Estimated by a model fitted to DFT

body-centered cubic Mo(100)/cubic BeSe(110) by ML-estimated r2SCAN+rVV10 (remark: this method failed a lab check: work of separation) → work per unit area to separate the interface into two free surfaces 1.95 J/m²
cubic ZrRu(100)/cubic YbHg(100) by ML-estimated r2SCAN+rVV10 → work per unit area to separate the interface into two free surfaces 3.14 J/m²
monoclinic Ta₆S(001)/orthorhombic Si₂N₂O(110) by ML-estimated r2SCAN+rVV10 (remark: this method failed a lab check: work of separation) → work per unit area to separate the interface into two free surfaces 3.16 J/m²
cubic GaN(111)A/t-HfO₂(101) by ML-estimated r2SCAN+rVV10 → work per unit area to separate the interface into two free surfaces 2.18 J/m²
hexagonal MnTe(101̄0)/trigonal SrZn₂As₂(101̄1) by ML-estimated r2SCAN+rVV10 → work per unit area to separate the interface into two free surfaces 0.37 J/m²
tetragonal SrNb₄O₆(001)/tetragonal Cu₂HgSiTe₄(001) by ML-estimated r2SCAN+rVV10 (remark: this method failed a lab check: work of separation) → work per unit area to separate the interface into two free surfaces 1.08 J/m²
hexagonal K₃Bi(0001)/orthorhombic CaSO₄(100) by ML-estimated r2SCAN+rVV10 → work per unit area to separate the interface into two free surfaces 0.49 J/m²
Fm-3m Al(111) on Pm-3m NdZn(100) by ML-estimated r2SCAN+rVV10 → work per unit area to separate the interface into two free surfaces 2.28 J/m²
R-3m Y2C(0001) on P6/mmm AlB2(0001) by ML-estimated r2SCAN+rVV10 → work per unit area to separate the interface into two free surfaces 4.02 J/m²
δ-TaNi₃(010)/tetragonal Ta₃B₂(110) by ML-estimated r2SCAN+rVV10 → work per unit area to separate the interface into two free surfaces 5.37 J/m²
hexagonal MoP(101̄0)/B2 HoHg(111) by ML-estimated r2SCAN+rVV10 → work per unit area to separate the interface into two free surfaces 2.74 J/m²
monoclinic Pd₇Se₂(100)/face-centered cubic Pd(100) by ML-estimated r2SCAN+rVV10 → work per unit area to separate the interface into two free surfaces 2.76 J/m²
tetragonal FePt(001)/hexagonal VP(101̄0) by ML-estimated r2SCAN+rVV10 → work per unit area to separate the interface into two free surfaces 4.27 J/m²
B2 TmTl(110)/cubic ErNiSb(110) by ML-estimated r2SCAN+rVV10 (remark: this method failed a lab check: work of separation) → work per unit area to separate the interface into two free surfaces 2.03 J/m²
cubic ZnGa₂O₄(110)/cubic AlAs(110) by ML-estimated r2SCAN+rVV10 → work per unit area to separate the interface into two free surfaces 1.71 J/m²
MgCu2-type HfMo₂(111)/anti-ThCr2Si2-type Gd₂BiO₂(001) by ML-estimated r2SCAN+rVV10 → work per unit area to separate the interface into two free surfaces 3.49 J/m²